Machine-learning estimates, not calculations

## Pd(001)/ReO3(110)
ML-predicted r²SCAN+rVV10 results
remark: this method has passed no lab check, and failed one on pairs that react
work of interfacial separation per unit area: 0.9 J m⁻²